Estimated by a model fitted to DFT

1. zinc-blende InP, Mo_In-F_i pair: ML-HSE06 (remark: shallow levels aren't counted) transition level below conduction band (+2/+1) 0.83 eV
2. c-BN, calcium replacing a boron atom paired with a Ga_N substitution: ML-estimated HSE06 (remark: shallow levels aren't counted) ε(-1/-2) referenced to the valence band edge 4.43 eV